Estimated by a model fitted to DFT

formula  system  method  pair binding energy (positive = bound) for (N_O-Sc_Hf)^{×} formed from N_O^{•} + Sc_Hf′ [eV]
ferroelectric orthorhombic hafnium dioxide  nearest-neighbor Sc_Hf–N_O pair  ML-HSE  0.36